ScMoCo2BAs (Pmn2_1) / ML-r2SCAN+rVV10 / G-modulus: 110 GPa
GaTa4Te4Se4 (P3c1) / ML-hybrid DFT (HSE06) / predicted Eg: 0.21 eV